Machine-learning estimates (not calculations).

AgMg$_{2}$AlS$_{4}$ (No. 2) was studied in ML-r²SCAN+rVV10, where its mean κ$_{lat}$ at 300 K with no phonon–isotope scattering (r2SCAN phonon BTE) equals 1.66 W m-1 K-1. Rb$_{3}$Ta$_{2}$At$_{9}$ (No. 194) (300 K) was studied in ML-r²SCAN+rVV10, where its phonon thermal conductivity of the isotopically pure crystal equals 0.272 W m-1 K-1. Within ML-r2SCAN, Ca$_{5}$Al$_{2}$CoPbSe$_{10}$ (No. 2) is found to have a mean κ$_{lat}$ at 300 K with no phonon–isotope scattering (r2SCAN phonon BTE) of 0.75 W m-1 K-1. Within ML-r²SCAN+rVV10, BaAu$_{2}$Te$_{2}$ (No. 141) is found to have a mean κ$_{lat}$ at 300 K with no phonon–isotope scattering (r2SCAN phonon BTE) of 0.77 W m-1 K-1. SrZn$_{2}$Ni$_{2}$GeS$_{8}$ (No. 82) (temperature: 300) was studied in ML-r2SCAN, where its mean κ$_{lat}$ at 300 K with no phonon–isotope scattering (r2SCAN phonon BTE) equals 1.21 W m-1 K-1. AuCrSnS3 (#63) (300 K) was studied in ML-r2SCAN, where its phonon thermal conductivity of the isotopically pure crystal equals 3.13 W m-1 K-1. Within ML-r2SCAN, CaInBr$_{3}$ (No. 63) (temperature: 300) is found to have a mean κ$_{lat}$ at 300 K with no phonon–isotope scattering (r2SCAN phonon BTE) of 0.43 W m-1 K-1. Within ML-r2SCAN, Sc$_{2}$SnSe$_{4}$ (No. 63) (300 K) is found to have a phonon thermal conductivity of the isotopically pure crystal of 1.17 W m-1 K-1. Within ML-r2SCAN, Te$_{3}$Al$_{2}$As$_{4}$ (No. 15) is found to have a mean κ$_{lat}$ at 300 K with no phonon–isotope scattering (r2SCAN phonon BTE) of 3.8 W m-1 K-1. VS (P63/mmc) (at 300 K) was studied in ML-r2SCAN, where its phonon thermal conductivity of the isotopically pure crystal equals 24.0 W m-1 K-1. Ca$_{2}$V$_{2}$O$_{7}$ (calcium pyrovanadate) (No. 2) (300 K) was studied in ML-r2SCAN, where its phonon thermal conductivity of the isotopically pure crystal equals 2.26 W m-1 K-1. Within ML-r2SCAN, Pr2TlSNO5 (P-1) (at 300 K) is found to have a phonon thermal conductivity of the isotopically pure crystal of 1.10 W m-1 K-1. MgNi$_{2}$O$_{4}$ (No. 141) (300 K) was studied in ML-r²SCAN+U, where its phonon thermal conductivity of the isotopically pure crystal equals 22.1 W m-1 K-1. Within ML-r2SCAN, K$_{3}$AlO$_{3}$ (No. 14) (300 K) is found to have a phonon thermal conductivity of the isotopically pure crystal of 1.20 W m-1 K-1. Within ML-r²SCAN+rVV10, HfGeSe4 (Cmc21) (at 300 K) is found to have a phonon thermal conductivity of the isotopically pure crystal of 5.5 W m-1 K-1. La$_{2}$Nd$_{9}$Sb$_{12}$Au$_{10}$N (No. 8) was studied in ML-r²SCAN+rVV10, where its mean κ$_{lat}$ at 300 K with no phonon–isotope scattering (r2SCAN phonon BTE) equals 1.30 W m-1 K-1.